A fitted model's guesses for possibly hypothetical materials.

Formula, Space group, Case, Functional, Remark, Result
WPtAu, P4/nmm, -, ML-GGA-PBEsol, -, modulus of elasticity in shear 65 GPa
orthorhombic SiSe2, Ibam, N on the Se site, ML-HSE, further charges may be stable, E(0/-1) - E_VBM 0.9 eV
MgSe2, P-3m1, "In on Mg's site, in the growth that favours it most", ML-r2SCAN+rVV10 with HSE06 band edges, further charges may be stable, defect formation energy at mid-gap 0.5 eV
monoclinic Mg3Ga2N4, C2/c, -, ML-r²SCAN, -, electron effective mass m* 0.21 m0
tetragonal CaPd4Rh5, P4/mmm, -, ML-r²SCAN, -, E_f -0.1 eV per atom
InHfNbO6, P-31c, "neutral O vacancy, O-rich", ML-r²SCAN, -, formation energy 5.0 eV
Pa2Al3ZnFe2Pd, Pmma, -, ML-r²SCAN, -, predicted bandgap energy 0.0 eV
trigonal ordered ScSbMo0.5W0.5O6, P3m1, -, ML-HSE, -, predicted bandgap energy 3.3 eV
ML α-In2Se3 (tetrahedral In down) supported on Ag(110), -, -, ML-r2SCAN+rVV10 with HSE06 band edges, this method failed a lab check, n-type barrier height 0.1 eV
amorphous Zn0.72Sn0.17Al0.11O1.225, -, -, ML-r²SCAN, a learned potential made the glass, DC dielectric constant 13
"amorphous hafnium zirconium oxynitride (Zr/(Hf+Zr) = 0.41, N/(N+O) = 0.38)", -, -, ML-r2SCAN+rVV10, a learned potential made the glass, ΔE_form -2.9 eV per atom
GeCoO(TaO4), Pna21, (100) surface, ML-r²SCAN, -, VBM depth below vacuum 5.7 eV